Estimates, from a fitted model

Columns: ML-estimated atomic volume [Å³/atom]; ML-estimated heat of formation [eV/atom]
Cmme YSrP2: 24.8 -1.47
Pbcn Ba3Ho2(TaS4)4: 23.6 -1.70
CeMo2: 20.2 0.00
P21/m CdBiIO2: 21.3 -1.13
Ba3Bi2As0.03P3.97O16: 14.60 -2.63
Nb3InO: 15.71 -0.92
TlAs7PSe7Br: 27.7 -0.18
K0.3Rb0.7Zn2CdAl2O6F: 13.24 -2.50
ClH3C3S3SeN3: 15.46 0.13
CrSn2S2N2: 17.16 -0.38
Mn0.01Ni0.99: 10.97 -0.01
KBi2S3: 27.7 -0.63
CuH6BC6BrO4: 11.58 -0.60
Li3Fe2H3O12: 10.65 -1.10
P212121 BaSiSe2O: 25.8 -2.06
ZnPtFe4O8: 10.85 -1.56
C2/c NdCeCl4: 27.3 -2.47
HgN3NaS3Ti3: 16.51 -1.20
CsSrFe3Br12: 32.1 -1.17
Cs2PtS2: 29.5 -1.08
CsSm2Cl5: 30.3 -2.48
DyNiAgWO6: 11.91 -2.18
Sn5H12PdF12O6: 12.11 -1.61
NiMoAs: 13.39 -0.30
I4/mmm LuNi2P2: 13.55 -1.00
NaMgP: 21.4 -0.77
CePdSi: 20.9 -0.96
Na6PBrO5: 14.98 -2.19
Ge4Al20Se: 18.41 -0.09
Bi3S10Pd4: 21.2 -0.37
LiBeH5Br2F4: 13.71 -1.70
Mn2F2Fe2OS2: 14.34 -1.62